Estimates only: a machine-learned model predicted what each named method would give, and no value below is a calculation or measurement. Some random noise has been added.

For the Li interstitial at the interface of Pd2Ge on Ge(111) (remark: an idealized interface), the interface segregation energy at the ML-estimated r2SCAN level of theory is -1.33 eV.
The ML-estimated HSE06 data give the total binding energy for a cluster of two B substituted next to a vacancy in silicon (remark: all defects neutral) as 1.3 eV.
For the relaxed separation energy per unit area for the Rh(001)/ScPO4(100) (zircon structure) interface with 7.0 atoms of O per square nanometre (remark: this method failed a lab check: a work of adhesion's change between two substrates), the ML-estimated r2SCAN+rVV10 value is 1.1 J/m².
Our ML-estimated HSE06 estimate of the binding energy (energy released when two neutral defects form a neutral pair) for the Sn_W substitutional defect in the first coordination shell of a single Cu adatom in monolayer WSe2 is 1.92 eV.
For a system consisting of Zn occupying one Si site at the Si(110) face beneath a layer of Sb (remark: an idealized interface), the ML-estimated r2SCAN segregation energy (energy change on moving the dopant from inside the semiconductor to its most stable interface site) is -1.0 eV.
With the ML-estimated HSE06 functional, the neutral binding energy (referenced to the two isolated neutral defects, positive if pairing is favoured) for interstitial F and a single Si atom replacing As side by side in zinc-blende AlAs works out to 1.8 eV.
Density functional theory with ML-estimated r2SCAN puts the segregation energy (energy change on moving the dopant from inside the semiconductor to its most stable interface site) for one C atom in an interstitial position sitting between the amorphous Ho2Si2O7 film and the Si(001) surface (remark: an idealized interface; a learned potential made the glass) at -0.5 eV.
With exchange and correlation described by ML-estimated HSE06, the binding energy (drop in energy from two distant neutral defects to one neutral pair) for the nearest-neighbour pair of the Au_i defect and one Ag atom in place of a host Ge atom in Ge (Fd-3m) is about 1.2 eV.
